Estimates from a network trained on simulations for possibly hypothetical materials (not simulated directly)

- Ba0.5Ca0.5GeO3/KNbO3 on K0.5Na0.5NbO3(001): an ML model of a dielectric-dependent hybrid + SOC (remark: this method failed a lab check) hole barrier from the first layer into the second 0.17 eV
- barium molybdate (BaMoO4) [C2/m]: ML-HSE06 hybrid DFT (remark: without LO-TO splitting) highest zone-center phonon 969 cm⁻¹
- TiCuGe [F-43m], (110) facet: an ML model of the study of adsorption in HSE06 (starting from r²SCAN's structures) adsorption energy of S by HSE06 -2.51 eV
- monolayer HfSe2 on Ti3C2Cl2: ML-r²SCAN+rVV10 unrelaxed work of separation 0.24 J/m²
- Li6Nb2GeO10 [Fmm2]: ML-r2SCAN meta-GGA shear modulus 63 GPa
- Rb3NaLi2O3 [Pm-3m]: ML-r2SCAN meta-GGA electron effective mass 0.43 electron masses
- Ba3GaN [Imma], (010) surface: ML-r2SCAN meta-GGA surface energy 0.38 J/m²
- amorphous Si85C15 at 2.267 g/cm³: ML-r²SCAN+rVV10 (remark: a learned potential made the glass) formation energy 0.31 eV/atom
- Be9Sc2N8 [P63/mmc], (10-13) facet: ML-r2SCAN meta-GGA surface energy 1.91 J/m²
- MAX-phase V2GaC(0001) contact on orthorhombic Sb2Se3(100): ML-r²SCAN+rVV10 with HSE06 band edges (remark: this method failed a lab check) electron barrier 0.72 eV
- AgCaF3 [Cmcm]: ML-r²SCAN+U and HSE06 electronic permittivity 2.41
- columbite-type CaNb2O6(110)/monoclinic MgWO4(010) heterointerface: ML-r²SCAN+rVV10 with HSE06 band edges valence offset (film less substrate) 0.07 eV
- 1L-α-In2Se3 (octahedral In down) supported on Ni(110): ML-r²SCAN+rVV10 with HSE06 band edges (remark: this method failed a lab check) electron barrier -0.21 eV
- W(110) on ZnWO4(010): ML-r²SCAN+rVV10 with HSE06 band edges electron barrier 0.36 eV
- SiP3O9 [P212121]: ML-r²SCAN+U electron effective mass 1.18 electron masses
- Sr9Al10As16 [R-3c], As vacancy: ML-HSE06 hybrid DFT (remark: further charges may be stable) transition level above valence band (0/-1) 1.55 eV
- AlScOxNy glass (Al:Sc = 91:9, O:N = 59:41): ML-r²SCAN with HSE06's shift (remark: a learned potential made the glass; this method failed a lab check) predicted Tauc gap 4.42 eV
- PdGa in contact with 4H-SiC(0001): ML-r2SCAN meta-GGA interface energy 1.76 J/m²
- La0.72Ta0.19In0.05Si0.04O1.71 glass: ML-r²SCAN+rVV10 (remark: a learned potential made the glass) density 6.63 g/cm³
- BaPdSn [P213]: ML-r2SCAN meta-GGA plasma frequency 2.03 eV
- molybdenum (Mo), Sc at infinite dilution: ML-r2SCAN meta-GGA heat of solution from its element -0.13 eV
- RbCo2S3 [R-3m], F on S's site: ML-HSE06 hybrid DFT (remark: further charges may be stable) transition level above valence band (+1/0) 0.69 eV
- Cr2TeS6 [P42/mnm], (001) facet, from the bulk band edges: ML-r²SCAN+U ionization energy 5.34 eV
- YSiScOxNy glass (Y:Si:Sc = 45:37:18, O:N = 79:21): an ML model of a learned potential density 4.13 g/cm³
- LaPt3P [P4/nmm], (201) facet: an ML model of the study of adsorption in HSE06 (starting from r²SCAN's structures) adsorption energy of H by HSE06 -0.58 eV
- SrZn3Sn2 [C2/m]: ML-r2SCAN meta-GGA (remark: without LO-TO splitting) highest zone-center phonon 197 cm⁻¹
- Mo0.79C0.1H0.11 glass (2.289 g/cm3): ML-r²SCAN+rVV10 (remark: a learned potential made the glass) Young's modulus 207 GPa
- yttrium orthophosphate (YPO4) [I41/amd], point defect Al_Y: ML-r²SCAN with HSE06 band edges (remark: further charges may be stable) transition level above valence band (0/-1) 6.23 eV
- V3O5Br3 [Cc]: ML-HSE06 hybrid DFT predicted band gap 1.87 eV
- V4CAl2 [P-62m]: ML-r2SCAN meta-GGA predicted band gap 0.00 eV
- ScZr12Mn3 [P4/mmm]: ML-r2SCAN meta-GGA shear modulus 40.0 GPa
- half-Heusler NbCoGe: ML-r2SCAN meta-GGA shear modulus 109 GPa